Estimates, from a fitted model

# ML-estimated heat of formation [eV/at.]; ML-estimated isotropic shear modulus [GPa]; ML-estimated thermal conductivity k [W m⁻¹ K⁻¹]; ML-estimated melting temperature [K]
Ge3.2Sn0.8P2.65 -0.08, 34.3, 4.0, 807
RuY -0.36, 45.6, 69, 1854
Ti0.7612Sm0.2537S2 -1.6, 30.9, 1.3, 1413
BeH6Si 0.05, 12.0, 5.7, 355
Ba2WO4 -2.8, 57, 6.6, 1817
AlBrO -2.5, 27.1, 5.6, 1148
Hf2Os3Se10 -0.74, 27.7, 5.4, 1542
Li2O7Zr3 -3.4, 71, 3.9, 2051
H2O13Sn6 -1.8, 75, 7.3, 1667
MoB1.576Si0.394 -0.51, 189, 33, 2490
Pr2S7Sn2 -1.4, 31.9, 1.0, 1392
O6TeV2 -2.0, 44.9, 1.9, 1318
Li0.78CoO1.6H0.4 -1.5, 40.2, 4.0, 1275
strontium hexafluorosilicate -3.8, 26.9, 2.7, 886
lutetium bromide -2.1, 9.2, 1.5, 1227
CaGe2MgTe6 -0.61, 13.2, 0.71, 942